Estimated by a model fitted to DFT

## zinc-blende BAs, interstitial N (N_{i}) diffusion, q = 0
estimated HSE06 results
migration barrier: 1.42 eV

## baddeleyite-type HfO2, Be incorporated on the Hf sublattice adjacent to the H interstitial
estimated HSE06 results
E_bind (EF at midgap, energy released on pairing): 1.56 eV

## cubic In2O3, Hf incorporated on the In sublattice adjacent to the N interstitial
estimated HSE06 results
remark: shallow levels aren't counted
(+2/+1) level relative to the valence band maximum: 1.53 eV

## zinc-blende ZnTe, interstitial Hf (Hf_{i}) diffusion, q = +1
ML-r2SCAN results
migration barrier: 1.62 eV